# Output of a DFT surrogate for possibly hypothetical materials

| compound | space group | functional | result |
|---|---|---|---|
| KBi2VO6 | Cc | ML-r²SCAN | optical dielectric constant calculated with r2SCAN 4.45 |
| NiTi11O24 | R-3c | ML-HSE06 | ε_inf 6.85 |
| Ag3PdF6 | P21/c | ML-HSE06 | ε_inf 3.80 |
| BaGeN2 | P21/c | ML-r²SCAN | optical dielectric constant calculated with r2SCAN 5.23 |
| Mn(SO4)2 | I4/m | ML-HSE06 | ε_inf 3.48 |
| Ba3NiMo3WF24 | P-1 | ML-r2SCAN+U and HSE06 | ε_inf 2.44 |
| SeS7 | P1 | ML-r2SCAN and r2SCAN+rVV10 | ε_inf 4.81 |
| Bi2RuSnO6 | P1 | ML-HSE06 | ε_inf 6.64 |
| CaZrO3 | R-3 | ML-r²SCAN | optical dielectric constant calculated with r2SCAN 3.80 |
| Na6CdTe4 | P63mc | ML-HSE06 | ε_inf 4.54 |
| YMgIn3SnN6 | P21 | ML-HSE06 | ε_inf 5.89 |
| CaPt2P3 | P21/c | ML-r²SCAN | ε_inf 19.5 |
| TcLaO3 | P-1 | ML-HSE06, on the structure from r2SCAN+U | ε_inf 6.37 |
| Mn2FeGeO4 | Cmmm | ML-HSE06 | ε_inf 5.55 |
| Li3Fe2SbO6 | Cm | ML-r2SCAN+U and HSE06 | ε_inf 3.85 |
| In2CuB4O10 | Fmm2 | ML-HSE06 | ε_inf 3.46 |